Estimates, from a fitted model

For each compound: ML-estimated electrical resistivity ρ [μΩ cm]; ML-estimated Young's modulus [GPa]; ML-estimated melting temperature [kelvin]; ML-estimated thermal conductivity k [W/(cm K)]; ML-estimated ΔH_f [eV/atom]
Eu2Ga3Ru, 151 88 1294 0.051 -0.60
SrSn6, 65 45.7 684 0.13 -0.30
Gd3Pd, 178 47.2 1256 0.035 -0.49
CrPdS2, 108 104 1362 0.029 -0.68
PrMn2B2C, 180 240 1833 0.09 -0.46
YAgGe (#189), 96 137 1735 0.024 -0.70
Zr3WO, 75 200 2108 0.12 -1.20
NaOs2O6, 262 187 1446 0.059 -1.22
Mn4Pt2O (#227), 179 163 1575 0.071 -0.81
NbPdPb5, 76 60 801 0.10 -0.07
MnNi3Se6, 193 82 1019 0.045 -0.41
Mn2AlGe (#194), 130 147 1215 0.10 -0.23
ZrPt0.0497N0.9443, 31.7 363 3132 0.38 -1.87
TbFe3Sb4, 165 115 1371 0.066 -0.38
Ce4ZnSn4Rh2, 160 98 1526 0.013 -0.86
BaCo2Si9 (#191), 72 177 1410 0.14 -0.31